Machine-learning estimates, not calculations

| Crystal | Method | Remark | Work of separation [J/m²] |
|---|---|---|---|
| Ce(001) on NaTaO3(120) (orthorhombic perovskite structure) | ML-estimated r²SCAN+rVV10 | this method failed a lab check: a work of adhesion's change between two substrates | 1.57 |
| P42/mnm IrO2(101) on Fd-3m YIr2(111) | ML-estimated r²SCAN+rVV10 | - | 4.59 |
| hexagonal Mg(0001)/rhombohedral RbSmS2(10-14) | ML-estimated r²SCAN+rVV10 | this method failed a lab check: work of separation | 0.63 |
| Pnma MoGe2(001) on I4/mmm Dy2O2Te(101) | ML-estimated r²SCAN+rVV10 | this method failed a lab check: work of separation | 1.33 |
| hexagonal VP(10-10)/rhombohedral InGaZnO4(11-20) | ML-estimated r²SCAN+rVV10 | this method failed a lab check: work of separation | 1.26 |
| Pnma TiSi(210) on Pm-3m MgPd(100) | ML-estimated r²SCAN+rVV10 | - | 2.95 |
| cubic RuAl(111)/hexagonal Ti3SiC2(0001) | ML-estimated r²SCAN+rVV10 | - | 6.21 |
| tetragonal Hf3Te2(001)/cubic YbIn(100) | ML-estimated r²SCAN+rVV10 | - | 1.36 |
| Pm-3m HfRu(110) on Pnnm OsSb2(010) | ML-estimated r²SCAN+rVV10 | this method failed a lab check: work of separation | 2.52 |
| hexagonal ThIr5(10-10)/cubic SrPd2(100) | ML-estimated r²SCAN+rVV10 | - | 2.93 |
| Fm-3m VN(100) on P4/mmm TiAlN2(110) [rock salt (100)] | ML-estimated r²SCAN+rVV10 | - | 3.72 |
| orthorhombic HfGe2(001)/cubic ThN(100) | ML-estimated r²SCAN+rVV10 | - | 1.97 |
| P-6m2 TaN(11-20) on Amm2 BaTiO3(100) | ML-estimated r²SCAN+rVV10 | this method failed a lab check: work of separation | 3.09 |
| tetragonal Ti5Se4(110)/hexagonal LiPd(10-10) | ML-estimated r²SCAN+rVV10 | - | 1.92 |
| cubic InTe(111)/rhombohedral RbSmO2(10-14) | ML-estimated r²SCAN+rVV10 | this method failed a lab check: work of separation | 0.71 |
| hexagonal YSi2(11-20)/rhombohedral Ni3C(11-23) | ML-estimated r²SCAN+rVV10 | - | 3.26 |
| tetragonal NbGa3(001)/trigonal Rb2PtC2(10-10) | ML-estimated r²SCAN+rVV10 | this method failed a lab check: work of separation | 0.45 |
| orthorhombic Ni2Si(001)/HfO2(210) [Pca2_1] | ML-estimated r²SCAN+rVV10 | this method failed a lab check: work of separation | 1.75 |
| Cmc21 ZrGeTe4(010) on F-43m GaAs(110) | ML-estimated r²SCAN+rVV10 | - | 0.33 |
| Pnnm CuSe2(101) on P4/mmm MnPt(001) | ML-estimated r²SCAN+rVV10 | - | 2.95 |
| cubic Cu(111)/cubic SrO(100) | ML-estimated r²SCAN+rVV10 | this method failed a lab check: work of separation | 0.8 |
| hexagonal Ti(0001)/cubic GaP(111)B | ML-estimated r²SCAN+rVV10 | this method failed a lab check: work of separation | 3.78 |
| Pm-3m PrMg(111) on P-31m Ta2N(11-2-1) | ML-estimated r²SCAN+rVV10 | - | 2.74 |
| tetragonal TaO2(110)/cubic TiRu(100) | ML-estimated r²SCAN+rVV10 | - | 3.05 |